Learned estimates of DFT results for real and hypothetical materials (not first-principles results):

ML-r2SCAN run on La3RuNb2 (P4/mmm) finished: compression modulus = 60 GPa
ML-r2SCAN+rVV10 with HSE06 band edges run on ZnGa2O4(100) on a HfS3(001) substrate finished: valence band offset Ev(film) − Ev(substrate) = -2.18 eV
ML-r2SCAN run on AlSb–a-HfO2 interface (remark: a learned potential made the glass; this method failed a lab check) finished: EWF = 3.53 eV
ML-r2SCAN run on Sc5CoRh2 (Pbam) finished: compression modulus = 95 GPa
ML-r2SCAN run on tetragonal SnCuSb2 (P4/nmm) finished: direction-averaged coefficient of linear thermal expansion (CLTE) at 300 K = 17.3 10⁻⁶/K
ML-r2SCAN run on cubic Sr6Zn2Sn3Ge (Fm-3m), 300 K finished: phonon thermal conductivity of the isotopically pure crystal = 1.14 W m⁻¹ K⁻¹
ML-r2SCAN+rVV10 with HSE06 band edges run on Fm-3m ScS(100) on I4/mmm Ba2PbO4(001) (remark: this method failed a lab check) finished: n-SBH = -0.24 eV
ML-r2SCAN run on orthorhombic V3CoSe4 (Pmmm) finished: formation energy from the elements = -0.78 eV atom⁻¹
ML-r2SCAN+rVV10 run on trigonal LiBiSe2 (10-10) surface (P3m1) finished: γ_surf = 0.41 J/m^2
ML-r2SCAN with HSE06 band edges run on VPt on α-Ga2O3(0001) (remark: this method failed a lab check) finished: n-SBH = 0.58 eV
ML-r2SCAN run on Cs5Na10Tl3S12 (Pc), neutral Na vacancy, Na-rich finished: formation energy E_f = 2.86 eV
ML-r2SCAN run on Ba3Mg7Ga2 (Cm) finished: formation energy from the elements = -0.17 eV atom⁻¹
ML-r2SCAN run on tetragonal Rh3Pd5 (112) surface (P4/mmm) finished: vacuum work function = 4.99 eV
ML-r2SCAN run on cubic Ta3AuN (Pm-3m) finished: predicted band-gap energy = 0.00 eV
ML-r2SCAN+rVV10 run on In(101) on BaO-ended BaTiO3(001) (cubic perovskite structure) (remark: this method failed a lab check) finished: W_sep = 0.57 J/m^2
ML-r2SCAN run on Y4HfBi5 (I4/m), (310) surface finished: vacuum work function = 3.81 eV
ML-r2SCAN run on BaB2Te6 (Cmce), at 300 K finished: phonon thermal conductivity of the isotopically pure crystal = 0.38 W m⁻¹ K⁻¹
ML-r2SCAN run on orthorhombic Mn2FeGa (Imm2) finished: plasma energy ħω_p = 2.48 eV
ML-r2SCAN+rVV10 with HSE06 band edges run on hexagonal Dy3FeGaSe7 (P63), N substituting for Ga, growth conditions most conducive to defect formation (remark: further charges may be stable) finished: defect formation energy at mid-gap = 2.84 eV
an ML model of a dielectric-dependent hybrid + SOC run on Sr0.5Ca0.5TiO3/YLuO3 on SrTiO3(001) (remark: this method failed a lab check) finished: valence band offset Ev(first layer) − Ev(second layer) = -0.32 eV
ML-HSE06 run on monoclinic BiAlO4 (P2/c) finished: predicted band-gap energy = 1.75 eV
ML-r2SCAN run on Er on β-Ga2O3(100) finished: specific interfacial energy = -6.94 J/m^2
ML-r2SCAN run on MgSb2O4 (Pnnm), (010) surface finished: ionization energy = 5.82 eV
ML-r2SCAN run on Mo, Sc in dilute solid solution finished: solution energy referenced to the solute's elemental chemical potential = -0.13 eV
ML-r2SCAN run on GaTa on amorphous HfSiO4 (remark: a learned potential made the glass) finished: W_sep (unrelaxed) = 0.60 J/m^2
ML-r2SCAN+rVV10 run on Ba2SbCl (Fd-3m), temperature: 300 finished: isotropic average of the lattice thermal conductivity tensor at 300 K without isotopic disorder (phonon Boltzmann equation, r2SCAN meta-GGA) = 1.17 W m⁻¹ K⁻¹
ML-r2SCAN run on triclinic YbMoO4F (P-1) finished: average electron effective mass = 48 m₀
ML-r2SCAN run on Na2O2 (Immm), (001) surface finished: γ_surf = 0.52 J/m^2
ML-r2SCAN run on Ni3Ta on amorphous HfO2 (remark: a learned potential made the glass) finished: W_sep (unrelaxed) = 2.39 J/m^2
ML-r2SCAN run on FeRu7Al2 (I4/mmm), (116) surface finished: γ_surf = 2.31 J/m^2
ML-r2SCAN+U and HSE06 run on rhombohedral DyFe3(BO3)4 (R32) finished: static dielectric constant ε0 = 15.5
ML-r2SCAN run on Zr2Co3Ge (R-3m) finished: compression modulus = 164 GPa